The numbers that follow are not calculations or measurements: all are machine-learned estimates of what the specified method would give. Some random noise has been added.

The value we adopt for the ML-HSE06 defect-defect binding energy of SiGe, ordered as zinc blende (the real alloy is random) with substitutional As on the Si site sitting right next to Be substituting for Si (remark: all defects neutral) is 1.6 eV.
Question: For substitutional Zr and the Cl interstitial side by side in silicon (remark: all defects neutral), what is the binding energy in ML-HSE06? Answer: 2.7 eV.
For a single vanadium interstitial in the first coordination shell of F at a site normally held by Si in SiGe (remark: all defects neutral), the defect-pair binding energy expected from ML-HSE06 is 1.9 eV.
If ML-HSE06 is used for the defect in silicon made by adding one Ag atom in an interstitial position to the Sb3V cluster, the resulting trapping energy (energy released when the neutral cluster binds one more neutral interstitial) is 3.0 eV.
Entry for the nearest-neighbour configuration of a single F interstitial and Hf on the Si sublattice in Si (Fd-3m): ML-HSE06 pair binding energy (neutral charge states, negative if unbound) = 1.26 eV.
This section concerns SiGe with Mn occupying one Ge site sitting right next to interstitial S, whose binding energy (energy released when two neutral defects form a neutral pair) in ML-HSE06 is about 1.6 eV.
Note that the ML-HSE06 pair binding energy (energy of the isolated neutral defects minus that of the neutral pair) for the Cr_Si substitutional defect with interstitial S as its nearest neighbour in silicon is about 0.8 eV.
The ML-HSE06 result for the capture energy (drop in energy on adding one neutral interstitial to the neutral cluster) of the NV cluster in germanium with an interstitial Ta atom attached is about 4.96 eV.
The interstitial trapping energy (energy before capture minus energy after, neutral charge states throughout) that ML-HSE06 assigns to the Nb interstitial bound to a single Sn3V defect in silicon is about 1.9 eV.
ML-HSE06 overall cluster binding energy (all species neutral, positive when more stable than the fully separated parts) for a single SnBV defect in Si: 1.8 eV.
This section concerns the SIn2V complex in silicon, whose total binding energy (fully separated minus clustered, neutral charge states throughout) in ML-HSE06 is 6.3 eV.
Property: binding energy; system: Ta occupying one Si site in the first coordination shell of an interstitial N atom in SiGe (F-43m) (remark: all defects neutral); ML-HSE06 value: 3.0 eV.
The ML-HSE06 stepwise interstitial binding energy for the Li_i defect trapped by a cluster of two C substituted next to a vacancy in silicon (remark: all defects neutral) is about 3.03 eV.
In the case of the Li_Si substitutional defect as a nearest neighbour of one Ni atom in an interstitial position in SiGe, ordered as zinc blende (the real alloy is random), the binding energy (neutral pair relative to its separate neutral parts, positive if bound) from ML-HSE06 is 2.0 eV.
When a vacant lattice site paired with the Ta_Si substitutional defect at nearest-neighbour distance in silicon (remark: all defects neutral) is treated with ML-HSE06, the pair binding energy is 3.02 eV.
The short answer is that the ML-HSE06 incremental interstitial binding energy for the CV complex in silicon with the B_i defect attached (remark: all defects neutral) is about 6.4 eV.
Method: ML-HSE06; property: interstitial trapping energy (energy before capture minus energy after, neutral charge states throughout); structure: Nb at an interstitial site attached to a monovacancy with four In substituted in its first shell in silicon; value: 0.7 eV.
Here the neutral binding energy (referenced to the two isolated neutral defects, positive if pairing is favoured) for one P atom in place of a host Si atom paired with the S-on-Si substitution at nearest-neighbour distance in SiGe (F-43m) is given by ML-HSE06 as about 0.73 eV.
